Estimated by a model fitted to DFT

estimated HSE06 gives hafnium hopping via vacancies in BeO [P63mc] (wurtzite, on Be's site, paired with a vacancy of Be, charge -2) a migration barrier of 2.62 eV.
estimated r2SCAN predicts that Be migration by the interstitial mechanism in LiTaO3 [R3c] (rhombohedral, charge +2) has a long-range migration barrier of 1 eV.
ML-estimated r²SCAN predicts that vacancy-mediated vanadium diffusion on the Cu sublattice in fcc copper has a migration barrier of 0.8 eV.
ML-estimated r2SCAN predicts that Au_int, q = -1 in Si (diamond-cubic) has a hopping barrier for long-range diffusion of 0.5 eV.
surrogate HSE06 gives Bi on interstitial sites [+1] in Si2N2O [Cmc21] (orthorhombic) a migration energy of 0.91 eV.
estimated HSE06 predicts that Mo(i)(+4) in LaAlO3 (rhombohedral) has a migration barrier of 2.82 eV.
ML-predicted r2SCAN predicts that W atom at an interstitial site, q = +3 in polar orthorhombic HfO2 has a migration barrier of 2.97 eV.
surrogate r2SCAN gives Re on interstitial sites in charge state +1 in GaAs [F-43m] (zinc-blende) a migration barrier of 1.15 eV.
estimated r2SCAN gives Fe on Ta moving with a neighbouring V_Ta in Ta (bcc) a migration energy of 1.3 eV.
ML-estimated r2SCAN predicts that F interstitial with charge +1 in zinc-blende ZnS has a migration barrier of 1.26 eV.
ML-predicted r2SCAN predicts that Ru substituting Nb and migrating via a Nb vacancy in Nb (bcc) has a migration barrier of 1.48 eV.
ML-r2SCAN predicts that Br interstitial carrying total charge +1 in BAs (zinc-blende) has a migration enthalpy of 1.99 eV.